A fitted model's guesses for materials that may not exist.

Formula  Space group  Case  Theory  Remark  Result
hexagonal Hf (hafnium)  #194  isolated S solute atom  ML-r²SCAN  -  heat of solution from its element -0.46 eV
RbMg4P3  Cmcm  -  ML-r²SCAN  -  formation energy -0.79 eV/atom
amorphous Y66Hf34 oxide  -  -  ML-r2SCAN+rVV10  a learned potential made the glass  density 6.65 g/cm³
rhombohedral BeAl2O4 (beryllium aluminum oxide)  #148  (0001)-oriented surface, from the bulk band edges  ML-HSE06  -  ionization potential 7.95 eV